Estimated by a model fitted to DFT

At the ML-estimated r²SCAN+rVV10 level, cubic Ag₂O(100) with a tetragonal HgCdTe₂(001) [zincblende (100)] overlayer shows a work of separation of 1.13 J/m². According to ML-estimated r²SCAN+rVV10, Pbcn Mo2C(101) on P63/mmc Zr(10-11) has a work of separation of 4.71 J/m². According to ML-estimated r²SCAN+rVV10, the Re(0001)/TaSi₂(0001) interface (remark: this method has passed no lab check, and failed one on pairs that react) has a work of separation of 4.68 J/m². At the ML-estimated r²SCAN+rVV10 level, cubic NdSe(100) with a monoclinic Nb₂Se(001) overlayer shows a work of separation of 1.14 J/m². According to ML-estimated r²SCAN+rVV10, Fddd TiGe2(010) on R-3m PtCoO2(0001) has a work of separation of 5.24 J/m². At the ML-estimated r²SCAN+rVV10 level, hexagonal HfB₂(0001) with a cubic HfC(100) overlayer shows a work of separation of 3.98 J/m². At the ML-estimated r²SCAN+rVV10 level, face-centered cubic Rh(111) with a cubic ScB₁₂(111) overlayer shows a work of separation of 5.91 J/m². According to ML-estimated r²SCAN+rVV10, cubic Laves phase LuIr₂(111) with a tetragonal TiAl₃(001) overlayer has a work of separation of 4.6 J/m². At the ML-estimated r²SCAN+rVV10 level, orthorhombic Sr₂Si(100) with a monoclinic ZnSiO₃(110) overlayer shows a work of separation of 1.36 J/m². According to ML-estimated r²SCAN+rVV10, cubic NiAl(110) with a face-centered cubic Pd(111) overlayer has a work of separation of 4.12 J/m². At the ML-estimated r²SCAN+rVV10 level, rutile-type CoF₂(100) with a face-centered cubic Rh(111) overlayer (remark: this method failed a lab check: work of separation) shows a work of separation of 0.73 J/m². At the ML-estimated r²SCAN+rVV10 level, cubic ZnS(110) with a trigonal Ti₂O(0001) overlayer (remark: this method failed a lab check: work of separation) shows a work of separation of 2.74 J/m².